These calculated values have been blurred a little, so none is exact

When tin substituting for carbon beside aluminum in place of one carbon atom in C (space group Fd-3m) is calculated with approximate HSE06, the binding energy (positive if they attract) (between neutral defects) is 0.49 eV. We ran approximate HSE06 on the P_Si substitutional defect next to B occupying one Si site in 3C-SiC and found that its charge-neutral pair binding energy is 2.64 eV. When an empty O lattice site adjacent to a vacancy left by a missing In atom in crystalline InGaZnO4, with Ga and Zn ordered in rows is calculated with approximate HSE06 (remark: the host may rearrange around v_In(0)), the charge-neutral pair binding energy is 4.7 eV. When the F_i-F_i pair in germanium is calculated with approximate HSE06, the binding energy for F_i(-1) + F_i(+1) → F_i–F_i(0) is 1.17 eV. We ran approximate HSE06 on a nearest-neighbor pair of nitrogen in place of one oxygen atom and magnesium at an aluminum site in theta-Al2O3 (space group C2/m) and found that its binding energy of the +2 complex is 1.75 eV. We ran approximate HSE06 on the In_Zn-V_Zn pair in wurtzite ZnO and found that its neutral binding energy is 2.67 eV. We ran approximate HSE06 on the C_Ga substitutional defect paired with one As atom in place of a host N atom at nearest-neighbour distance in wurtzite GaN (remark: As_N–C_Ga can rearrange into a lower defect) and found that its binding energy (positive if they attract) (As_N(+1) + C_Ga(+2) → As_N–C_Ga(+3)) is 1.76 eV. When the nearest-neighbour pair of the N_O substitutional defect and a vacancy left by a missing O atom in HfZrO4 (space group Pc) (an ordered alloy) is calculated with approximate HSE06 (remark: a level of N_O–v_O may be missing), the association energy for N_O(-1) + v_O(-2) → N_O–v_O(-3) is 0.12 eV. We ran approximate HSE06 on the C_Si-Ga_Si pair in α-quartz SiO2 (remark: the host may rearrange around C_Si–Ga_Si(+1)) and found that its energy released by the reaction C_Si(+1) + Ga_Si(0) → C_Si–Ga_Si(+1) is 1.07 eV. When an As atom occupying a Ga site next to Be replacing a Ga atom in zinc-blende GaAs is calculated with approximate HSE06, the binding energy of the +1 complex is 0.6 eV. We ran approximate HSE06 on the V_O-V_O complex in α-SnO (space group P4/nmm) and found that its charge-neutral pair binding energy is 1.34 eV. When the Ge_Y-H_i complex in bixbyite Y2O3 is calculated with approximate HSE06, the binding energy for Ge_Y(+1) + H_i(+1) → Ge_Y–H_i(+2) is 0.07 eV.